Machine-learning estimates, not calculations

When Fm-3m Rh(100) on Pnma PtGe(101) is calculated with surrogate r2SCAN+rVV10, the ideal work of separation is 3.92 J/m^2.
We ran surrogate r2SCAN+rVV10 on Fe(110) on Si2N2O(110) (sinoite structure) (remark: this method failed its lab check) and found that its ideal work of separation is 2.47 J/m^2.
We ran surrogate r2SCAN+rVV10 on TiGa3 (101) with a SmRh (111) overlayer and found that its ideal work of separation is 3.46 J/m^2.
When ScF3 (100) with a NbIr (110) overlayer is calculated with surrogate r2SCAN+rVV10 (remark: this method failed a lab check: work of separation), the ideal work of separation is 0.89 J/m^2.
We ran surrogate r2SCAN+rVV10 on CuAu (001) with a Bi (0001) overlayer and found that its ideal work of separation is 1.43 J/m^2.
We ran surrogate r2SCAN+rVV10 on Fm-3m TiN(100) on Fd-3m NdMg2(100) and found that its ideal work of separation is 1.69 J/m^2.
We ran surrogate r2SCAN+rVV10 on the monazite-type LaPO4 (001)/Hf (0001) interface (remark: this method failed a lab check: a work of adhesion's change between two substrates) and found that its ideal work of separation is 1.39 J/m^2.
We ran surrogate r2SCAN+rVV10 on the rock salt-type NbN (110)/NiAl (110) interface (remark: this method has passed no lab check, and failed one on pairs that react) and found that its ideal work of separation is 2.82 J/m^2.
When BaAg5 (0001) with a TaGe2 (0001) overlayer is calculated with surrogate r2SCAN+rVV10, the ideal work of separation is 2.03 J/m^2.
When BeF2 (10-11) with a WSi2 (001) overlayer is calculated with surrogate r2SCAN+rVV10 (remark: this method failed a lab check: work of separation), the ideal work of separation is 1.01 J/m^2.
We ran surrogate r2SCAN+rVV10 on I41/amd YSi2(001) on Pm-3m ScPd3(111) and found that its ideal work of separation is 3.03 J/m^2.
When the Zr-terminated 211 MAX-type Zr2SnC (0001)/TiN (001) interface is calculated with surrogate r2SCAN+rVV10 (remark: this method has passed no lab check, and failed one on pairs that react), the ideal work of separation is 3.08 J/m^2.
We ran surrogate r2SCAN+rVV10 on Pa-3 PdAs2(110) on Pm-3m FeCo(110) and found that its ideal work of separation is 2.67 J/m^2.
We ran surrogate r2SCAN+rVV10 on LuNbO4 (110) with a NbIr (101) overlayer (remark: this method failed a lab check: work of separation) and found that its ideal work of separation is 1.96 J/m^2.
When PtS2 (0001) with a RbN3 (100) overlayer is calculated with surrogate r2SCAN+rVV10, the ideal work of separation is 0.27 J/m^2.
When the Co-terminated FeSi-type CoSi (111)/TiN (001) interface is calculated with surrogate r2SCAN+rVV10 (remark: this method has passed no lab check, and failed one on pairs that react), the ideal work of separation is 1.91 J/m^2.